Surrogate-model predictions

Q: What does estimated r2SCAN+rVV10 give for P4/mmm MnAl(201)/Cmcm Fe3Al2Si4(010)?
A: The ideal work of separation (W_sep) is 3.3 J/m2.

Task: estimate the estimated r2SCAN+rVV10 result for F-43m BeS(100)/Fm-3m PbSe(100).
Answer: ideal work of separation (W_sep) 0.6 J/m2

Task: estimate the estimated r2SCAN+rVV10 result for P6/mmm TiB2(10-11)/I-42d CdSnAs2(110) (remark: this method failed a lab check: work of separation).
Answer: ideal work of separation (W_sep) 1.7 J/m2

Task: estimate the estimated r2SCAN+rVV10 result for Pbam Ru5Si3(110)/Pnma PtGe(101).
Answer: ideal work of separation (W_sep) 3.7 J/m2

Q: What does estimated r2SCAN+rVV10 give for R-3m Y2C(0001)/P6/mmm YB2(10-11)?
A: The ideal work of separation (W_sep) is 2.2 J/m2.

Q: What does estimated r2SCAN+rVV10 give for Pnma Bi2S3(100)/Pnma LaScO3(001)?
A: The ideal work of separation (W_sep) is 0.7 J/m2.

Task: estimate the estimated r2SCAN+rVV10 result for Fd-3m HfMo2(111)/Fm-3m K2S(111) (remark: this method failed a lab check: work of separation).
Answer: ideal work of separation (W_sep) 1.4 J/m2

Task: estimate the estimated r2SCAN+rVV10 result for P4/mmm Sr2Nb5O9(001) on P21/c NdSe2(100) (remark: this method failed a lab check: work of separation).
Answer: ideal work of separation (W_sep) 1.4 J/m2

Task: estimate the estimated r2SCAN+rVV10 result for I-4 Zr3Te(100) on P4/nmm AgLaOS(001) (remark: this method failed a lab check: work of separation).
Answer: ideal work of separation (W_sep) 2.9 J/m2

Task: estimate the estimated r2SCAN+rVV10 result for Fm-3m VN(100)/R-3m PdCoO2(01-15).
Answer: ideal work of separation (W_sep) 2.2 J/m2

Task: estimate the estimated r2SCAN+rVV10 result for Pm-3m PdCu3(110) on P-421c Pd4Se(100).
Answer: ideal work of separation (W_sep) 3.5 J/m2

Task: estimate the estimated r2SCAN+rVV10 result for P63/mmc Dy(10-10) on Pnnm FeP2(101) (remark: this method failed a lab check: work of separation).
Answer: ideal work of separation (W_sep) 3.7 J/m2